Predictions of a model fitted to DFT for known or invented materials.

Crystal & Method & Remark & Reversible work per unit area to separate the interface into two free surfaces [J/m²] \\
\hline
Pt(001) on W2C(111) (ζ-Fe2N structure) & ML-r²SCAN+rVV10 & this method failed a lab check & 4.6 \\